# Surrogate-model predictions for possibly hypothetical materials

[ML-r2SCAN] La2Rh4SnGe3 [P-4m2, tetragonal]: plasma frequency = 3.77 eV
[ML-r2SCAN] La4Y3Ge [Pmm2]: plasma frequency = 1.86 eV
[ML-r2SCAN] Hf18MgCu2Sn6As5 [R-3m, rhombohedral]: plasma frequency = 2.27 eV
[ML-r2SCAN, from the Fermi surface] Hf5VRu4 [P4/mmm]: ⟨ħω_p⟩ = 2.81 eV
[ML-r2SCAN] Ta7ZnSiPd30 [I4/m]: plasma frequency = 2.48 eV
[ML-r2SCAN] Ti3NaN [Cmmm, orthorhombic]: Drude plasma frequency calculated with r2SCAN = 2.37 eV
[ML-r2SCAN] La2Pd9Bi [P4/mmm]: plasma frequency = 2.97 eV
[ML-r2SCAN] Rh2NbZr [I4/mmm]: plasma frequency = 5.27 eV
[ML-r2SCAN] Ca2Au5Zn5 [Pmmm, orthorhombic]: plasma frequency = 6.25 eV
[ML-r2SCAN+rVV10] Ba4Ti3Cu11P8 [I4mm, tetragonal]: plasma frequency = 2.01 eV
[an ML model of the bands' velocities (r2SCAN, with PBEsol's spin-orbit correction)] Ti4Sn6Mo4Ir3 [Cmcm, orthorhombic]: Drude plasma frequency calculated with r2SCAN = 1.94 eV
[ML-r2SCAN] Pt3CuAu2 [C2/c, monoclinic]: plasma frequency = 5.23 eV
[ML-r2SCAN+U+rVV10] VTe2F5 [P1, triclinic]: plasma frequency = 3.76 eV
[ML-r2SCAN] Mg3Sn5Sb2As5Au3 [R-3m, rhombohedral]: plasma frequency = 2.83 eV
[ML-r2SCAN] Sc10Si3Te3 [P-62m, hexagonal]: plasma frequency = 1.99 eV
[ML-r2SCAN] MgTaP [Pnma, orthorhombic]: plasma frequency = 2.72 eV